La2ScAs (No. 123)
functional: ML-DFT (r2SCAN)
plasma frequency: 3.25 eV

In6Sn6Hg4PoS12 (No. 164)
functional: ML-DFT (r2SCAN)
plasma frequency: 1.15 eV

Mg2CPd3 (No. 123)
functional: ML-DFT (r2SCAN)
plasma frequency: 4.39 eV

SrY3Te4 (No. 186)
functional: ML-r²SCAN+rVV10
plasma frequency: 2.92 eV

ZrZnIn2 (P4/mmm)
functional: ML-DFT (r2SCAN)
plasma frequency: 5.35 eV

La2CoPt4Sn3 (No. 115)
functional: ML-DFT (r2SCAN)
plasma frequency: 2.84 eV

Hf2ScTaIr2PtRh (No. 216)
functional: ML-DFT (r2SCAN)
plasma frequency: 5.05 eV

Mg3HfZr3 (No. 176)
functional: ML-DFT (r2SCAN)
plasma frequency: 2.16 eV